Estimates for ideal, clean interfaces

FePd(001) [P4/mmm]/KO(110) [Cmce] interface | estimated r²SCAN+rVV10 (remark: this method failed a lab check: work of separation) | work per unit area to separate the interface into two free surfaces 1.24 J/m2
IrGe4(10-11) [P3121]/Sc3InN(100) [Pm-3m] interface | estimated r²SCAN+rVV10 | work per unit area to separate the interface into two free surfaces 2.62 J/m2
Ti4O5(101) [I4/m]/AuZn(100) [Pm-3m] interface | estimated r²SCAN+rVV10 | work per unit area to separate the interface into two free surfaces 3.07 J/m2
CoSi2(111) [Fm-3m]/Sm2O2S(01-11) [P-3m1] interface | estimated r²SCAN+rVV10 (remark: this method failed a lab check: work of separation) | work per unit area to separate the interface into two free surfaces 1.21 J/m2
Hf5Te4(100) [I4/m]/ZrRu(110) [Pm-3m] interface | estimated r²SCAN+rVV10 | work per unit area to separate the interface into two free surfaces 1.71 J/m2
BiTi8O7(010) [Cmmm]/Au(111) [Fm-3m] interface | estimated r²SCAN+rVV10 | work per unit area to separate the interface into two free surfaces 1.87 J/m2
Pm-3m KTaO3(110) on I-42d ZnGeAs2(110) | estimated r²SCAN+rVV10 | work per unit area to separate the interface into two free surfaces 0.98 J/m2
V2AlC(0001) [P63/mmc]/SbI3(0001) [R-3] interface | estimated r²SCAN+rVV10 (remark: this method failed a lab check: work of separation) | work per unit area to separate the interface into two free surfaces 1.79 J/m2
Ti2AlC(0001) [P63/mmc]/Pd7Se2(001) [P21/c] interface | estimated r²SCAN+rVV10 | work per unit area to separate the interface into two free surfaces 4.46 J/m2
K2Se(111) [Fm-3m]/AgI(100) [F-43m] interface | estimated r²SCAN+rVV10 | work per unit area to separate the interface into two free surfaces 0.48 J/m2
AuZn(100) [Pm-3m]/SiTe2(0001) [P-3m1] interface | estimated r²SCAN+rVV10 | work per unit area to separate the interface into two free surfaces 1.29 J/m2
Ca(100) [Fm-3m]/Al(111) [Fm-3m] interface | estimated r²SCAN+rVV10 | work per unit area to separate the interface into two free surfaces 1.46 J/m2
Mo3Ga(110) [Pm-3n]/BaSe3(001) [P-421m] interface | estimated r²SCAN+rVV10 (remark: this method failed a lab check: work of separation) | work per unit area to separate the interface into two free surfaces 3 J/m2
ZnCl2(100) [Pna21]/BiVO4(110) [C2/c] interface | estimated r²SCAN+rVV10 | work per unit area to separate the interface into two free surfaces 0.67 J/m2
Cu(110) [Fm-3m]/Cu2SiS3(010) [Cc] interface | estimated r²SCAN+rVV10 (remark: this method failed a lab check: work of separation) | work per unit area to separate the interface into two free surfaces 1.7 J/m2
LaCd(100) [Pm-3m]/Nb2AlC(0001) [P63/mmc] interface | estimated r²SCAN+rVV10 | work per unit area to separate the interface into two free surfaces 2.85 J/m2